Calculated results with some random noise added

When Zr on Hf's site next to interstitial F in monoclinic HfO2 is calculated with approximate HSE06 (remark: Zr_Hf–F_i can rearrange into a lower defect; F_i can rearrange into a lower defect), the energy gain upon Zr_Hf(0) + F_i(-1) → Zr_Hf–F_i(-1) is 0.29 eV.